Estimated by a model fitted to DFT

{"formula": "monoclinic HfO2", "case": "single Be interstitial adjacent to W occupying one Hf site", "xc": "ML-estimated HSE06", "charge-conserving binding energy for W_Hf(0) + Be_i(0) → W_Hf–Be_i(0) [eV]": 0.47}
{"formula": "3C-SiC", "case": "Ag on C's site next to Au on C's site", "xc": "ML-HSE06", "binding energy (positive if they attract) (Ag_C(+1) + Au_C(0) → Ag_C–Au_C(+1)) [eV]": 1.5}